According to ML-r2SCAN+U, Ag4AlCsF12 (P1) has a Debye-averaged speed of sound of 1.97 km s⁻¹.
At the ML-r²SCAN level, Ca3CuO6Rh (C2/c) shows a Debye-averaged speed of sound of 3.82 km s⁻¹.
According to ML-r²SCAN, As4Ga2Mg3 (C2/c) has a Debye-averaged speed of sound of 2.88 km s⁻¹.
At the ML-r²SCAN level, BaBi2Ni10Sr3 (P4/mmm) shows a Debye-averaged speed of sound of 2.13 km s⁻¹.
According to ML-r2SCAN+U, CoFe3O24Sb2V6 (Pmm2) has a Debye-averaged speed of sound of 3.22 km s⁻¹.
At the ML-r2SCAN+U level, GaIn9Mo4O24Zn (P1) shows a Debye-averaged speed of sound of 3.56 km s⁻¹.
At the ML-r²SCAN level, Al3MnSc3Sn2 (P-62m) shows a Debye-averaged speed of sound of 3.75 km s⁻¹.
According to ML-r²SCAN, B8Ti2W3Y3 (Immm) has a Debye-averaged speed of sound of 4.71 km s⁻¹.
According to ML-r²SCAN, GaN2V5 (Immm) has a Debye-averaged speed of sound of 4.47 km s⁻¹.
According to ML-r²SCAN, AlOPSe3 (P1) has a Debye-averaged speed of sound of 2.25 km s⁻¹.
According to ML-r²SCAN, AlCu3PdPt (Imm2) has a Debye-averaged speed of sound of 2.60 km s⁻¹.
According to ML-r²SCAN, CaFe4Ge4Sr (P3m1) has a Debye-averaged speed of sound of 2.90 km s⁻¹.
At the ML-r²SCAN level, LaRu2Si2 (I4/mmm) shows a Debye-averaged speed of sound of 3.67 km s⁻¹.
According to ML-r²SCAN, NbPt15Sn3Ti2 (Amm2) has a Debye-averaged speed of sound of 2.33 km s⁻¹.
At the ML-r²SCAN level, Ag3Rh (P6_3mc) shows a Debye-averaged speed of sound of 2.19 km s⁻¹.
At the ML-r²SCAN level, AsLi2O6Sn2 (C2/m) shows a Debye-averaged speed of sound of 3.10 km s⁻¹.
At the ML-r²SCAN level, Cu4Sc3Zn2 (C2/m) shows a Debye-averaged speed of sound of 2.56 km s⁻¹.
According to ML-r2SCAN+rVV10, NaTlPb2Br6 (R3) has a Debye-averaged speed of sound of 1.185 km s⁻¹.
At the ML-r²SCAN level, Sc2Cu2Se5 (C2/m) shows a Debye-averaged speed of sound of 2.18 km s⁻¹.
According to ML-r²SCAN, Ni2SnY2 (P4/mbm) has a Debye-averaged speed of sound of 2.60 km s⁻¹.
According to ML-r2SCAN+rVV10, C6F4O2 (P2_1/c) has a Debye-averaged speed of sound of 1.87 km s⁻¹.
According to ML-r²SCAN, Au2KLaSb2 (P-3m1) has a Debye-averaged speed of sound of 2.02 km s⁻¹.
According to ML-r²SCAN, CaCuPtY (Amm2) has a Debye-averaged speed of sound of 2.19 km s⁻¹.
According to ML-r2SCAN+rVV10, C7H6ClFN2S (P-1) has a Debye-averaged speed of sound of 2.04 km s⁻¹.
According to ML-r²SCAN, CV3 (R-3c) has a Debye-averaged speed of sound of 4.55 km s⁻¹.
At the ML-r²SCAN level, ScCu3Ag3SbS8 (P3m1) shows a Debye-averaged speed of sound of 2.13 km s⁻¹.
At the ML-r²SCAN level, Mg4Ag2ZnGa2 (P-1) shows a Debye-averaged speed of sound of 2.50 km s⁻¹.
At the ML-r²SCAN level, Ge4IrLa2Zn3 (P-4m2) shows a Debye-averaged speed of sound of 2.25 km s⁻¹.
According to ML-r²SCAN, CuPtScSi2 (I-4m2) has a Debye-averaged speed of sound of 3.09 km s⁻¹.
According to ML-r²SCAN, Ta2RuPt6 (C2/m) has a Debye-averaged speed of sound of 2.65 km s⁻¹.
At the ML-r²SCAN level, PPdSr4 (P4/mcc) shows a Debye-averaged speed of sound of 2.13 km s⁻¹.
According to ML-r²SCAN, Be3NiPt5Sb (P1) has a Debye-averaged speed of sound of 2.43 km s⁻¹.